Values estimated by a neural network for real and hypothetical materials

Q: What does ML-r2SCAN meta-GGA give for La2Ni2Si (space group Fdd2, no. 43)?
A: The ωp is 1.6 eV.